According to ML-r2SCAN meta-GGA, amorphous Si85La15 oxide (remark: a learned potential made the glass) has a ΔEf of -3.0 eV/atom.

At the ML-r2SCAN+rVV10 level, monolayer PdSe2 on Nb(110) shows an unrelaxed work of separation W_sep of 5.3 J m⁻².